Ti$_{4}$Ru$_{5}$Rh$_{3}$Sn$_{4}$ (#215) by ML-DFT (r2SCAN) → atomisation energy per atom 5.6 eV per atom
Ga$_{2}$Te$_{2}$S (#36) by ML-r2SCAN+rVV10 shifted to the HSE06 gap → ideal PCE at 0.5 μm absorber thickness (direct transitions only) 16 %
Nb$_{2}$CuZn (#123) by ML-DFT (r2SCAN) → reflectivity (550 nm) 51 %
GaCo$_{2}$Ag$_{3}$SeS$_{4}$ (#121) by ML-r2SCAN+rVV10 → shear wave velocity 1.9 km s⁻¹
La4Sn2C (I4/mmm) by ML-DFT (r2SCAN) → DOS at E$_{F}$ 0.10 per eV per atom
Ba$_{3}$P$_{4}$ (#43) by ML-r2SCAN+rVV10 → maximum longitudinal phonon frequency at the Gamma point 400 1/cm
SrLaCuN$_{2}$ (#141) by ML-r2SCAN shifted to the HSE06 gap → direct absorption onset at α = 1 μm⁻¹ 1.3 eV
NbMoN (#166) by ML-DFT (r2SCAN) → magnetic moment 0.00 Bohr magnetons per atom
CaReF$_{6}$ (#148) by ML-r2SCAN shifted to the HSE06 gap → refractive index at 589 nm for light polarized along c 1.5
potassium trivanadate (#11) by ML-DFT (r2SCAN) → single-crystal elastic constant C12 34 GPa
CsKBeH4 (Cmcm) by ML-DFT (r2SCAN) → crystal density 2.5 g/cm3
Ti$_{8}$V$_{4}$CN$_{3}$ (#164) by ML-DFT (r2SCAN) → ε$_{1}$ at 633 nm 3
PuCoAl (Pnma) by ML-DFT (r2SCAN) → ω$_{p}$,min 1.3 eV
Si2Ni2PtRh (P4mm) by ML-DFT (r2SCAN) → interband contribution to ε$_{2}$ at 0.5 eV 14
lithium zirconate (#15) by ML-DFT (r2SCAN) → phonon free energy at 1000 K -211 meV per atom
DyCr$_{2}$Br$_{3}$Cl$_{6}$ (#15) by ML-r2SCAN + SOC (remark: 4f levels left out) → r2SCAN+SOC band gap 2.1 eV